{"formula": "MgGa2F8", "sg": "C2/m", "case": "at 300 K", "xc": "ML-r2SCAN+rVV10", "isochoric heat capacity [MJ/(m³ K)]": 2.9}
{"formula": "Ba3Al2N4", "sg": "C2/c", "case": "at 300 K", "xc": "ML-r2SCAN", "isochoric heat capacity [MJ/(m³ K)]": 1.9}
{"formula": "K4Li6Y5Al3In2S20", "sg": "I-42m", "case": "at 300 K", "xc": "ML-r2SCAN+rVV10", "isochoric heat capacity [MJ/(m³ K)]": 1.7}
{"formula": "Ag2CaTe2O8", "sg": "P-1", "case": "T = 300 K", "xc": "ML-r2SCAN+U", "isochoric heat capacity [MJ/(m³ K)]": 2.3}
{"formula": "Zn3CaMg4F16", "sg": "Cm", "case": "at 300 K", "xc": "ML-r2SCAN", "isochoric heat capacity [MJ/(m³ K)]": 2.9}
{"formula": "Ra2CuSi2O7", "sg": "P-421m", "case": "T = 300 K", "xc": "ML-r2SCAN", "isochoric heat capacity [MJ/(m³ K)]": 1.9}
{"formula": "K2LiLuH6", "sg": "R-3m", "case": "T = 300 K", "xc": "ML-r2SCAN", "isochoric heat capacity [MJ/(m³ K)]": 1.7}
{"formula": "Zr2Al3HO9", "sg": "C2", "case": "T = 300 K", "xc": "ML-r2SCAN", "isochoric heat capacity [MJ/(m³ K)]": 2.8}